# Predictions of a model fitted to DFT for real and hypothetical materials

| formula | symmetry | method | resistivity at 300 K [μΩ cm] |
|---|---|---|---|
| BaPd₂Al | R3̄m | ML-r2SCAN meta-GGA | 16.1 |